Surrogate-model predictions (not first-principles results):

Ba4SrGe5O15 in R-3m
functional: ML-r2SCAN shifted to the HSE06 gap
ideal solar cell efficiency η (thickness L = 0.5 μm, direct absorption): 0.5 %

AgScSnSe3 in Pnma
functional: ML-r2SCAN+rVV10 shifted to the HSE06 gap
ideal solar cell efficiency η (thickness L = 0.5 μm, direct absorption): 18.6 %

P5H10N2O in Cc
functional: ML-r2SCAN+rVV10 shifted to the HSE06 gap
ideal solar cell efficiency η (thickness L = 0.5 μm, direct absorption): 0.2 %

BaZr(VO4)2 in P-3m1
functional: ML-r2SCAN shifted to the HSE06 gap
ideal solar cell efficiency η (thickness L = 0.5 μm, direct absorption): 0.0 %

LaSc2RhO6 in C2/c
functional: ML-r2SCAN shifted to the HSE06 gap + spin-orbit coupling
ideal solar cell efficiency η (thickness L = 0.5 μm, direct absorption): 1.9 %

Rb2Ba2NpO6 in C2/m
functional: ML-r2SCAN shifted to the HSE06 gap
ideal solar cell efficiency η (thickness L = 0.5 μm, direct absorption): 0.0 %

Ag2CdF4 in Cmmm
functional: ML-r2SCAN shifted to the HSE06 gap
ideal solar cell efficiency η (thickness L = 0.5 μm, direct absorption): 2.4 %

Nd3HoO6 in R-3
functional: ML-r2SCAN shifted to the HSE06 gap
ideal solar cell efficiency η (thickness L = 0.5 μm, direct absorption): 0.0 %

Ca2La3Ta3O14 in R-3m
functional: ML-r2SCAN shifted to the HSE06 gap
ideal solar cell efficiency η (thickness L = 0.5 μm, direct absorption): 0.0 %

AgGdTe2 in R-3m
functional: ML-r2SCAN+rVV10 shifted to the HSE06 gap
ideal solar cell efficiency η (thickness L = 0.5 μm, direct absorption): 15.9 %

C30H24CuN6O10Pt2 in P-1
functional: ML-r2SCAN+rVV10 shifted to the HSE06 gap
ideal solar cell efficiency η (thickness L = 0.5 μm, direct absorption): 0.4 %

C2H12I4MgN6 in C2/c
functional: ML-r2SCAN+rVV10 shifted to the HSE06 gap
ideal solar cell efficiency η (thickness L = 0.5 μm, direct absorption): 0.2 %

La(HF)(BiF4)2F in P21/m
functional: ML-r2SCAN shifted to the HSE06 gap
ideal solar cell efficiency η (thickness L = 0.5 μm, direct absorption): 0.0 %

BaAg2MgF6 in P21/c
functional: ML-r2SCAN shifted to the HSE06 gap
ideal solar cell efficiency η (thickness L = 0.5 μm, direct absorption): 0.0 %

CaYNiF7 in P63mc
functional: ML-r2SCAN+U shifted to the HSE06 gap
ideal solar cell efficiency η (thickness L = 0.5 μm, direct absorption): 0.1 %

NaTlMgO3 in P21/m
functional: ML-r2SCAN shifted to the HSE06 gap
ideal solar cell efficiency η (thickness L = 0.5 μm, direct absorption): 8.6 %

Fe2ScTbO6 in Cc
functional: ML-r2SCAN shifted to the HSE06 gap
ideal solar cell efficiency η (thickness L = 0.5 μm, direct absorption): 0.5 %

CsReF4 in Pbca
functional: ML-r2SCAN+rVV10 shifted to the HSE06 gap
ideal solar cell efficiency η (thickness L = 0.5 μm, direct absorption): 1.5 %

C13H13F2AsO5 in P-1
functional: ML-r2SCAN+rVV10 shifted to the HSE06 gap
ideal solar cell efficiency η (thickness L = 0.5 μm, direct absorption): 0.1 %

Se2ZrTe3 in C2/m
functional: ML-r2SCAN+rVV10 shifted to the HSE06 gap
ideal solar cell efficiency η (thickness L = 0.5 μm, direct absorption): 14.4 %

Ba2InO3F in P4/nmm
functional: ML-r2SCAN shifted to the HSE06 gap
ideal solar cell efficiency η (thickness L = 0.5 μm, direct absorption): 0.0 %

K5CuAsH3Cl12 in I4122
functional: ML-r2SCAN+rVV10 shifted to the HSE06 gap
ideal solar cell efficiency η (thickness L = 0.5 μm, direct absorption): 6.9 %

YUF6 in Fm-3m
functional: ML-r2SCAN+U shifted to the HSE06 gap
ideal solar cell efficiency η (thickness L = 0.5 μm, direct absorption): 3.8 %

B15H7N3O2 in P21/m
functional: ML-r2SCAN+rVV10 shifted to the HSE06 gap
ideal solar cell efficiency η (thickness L = 0.5 μm, direct absorption): 9.2 %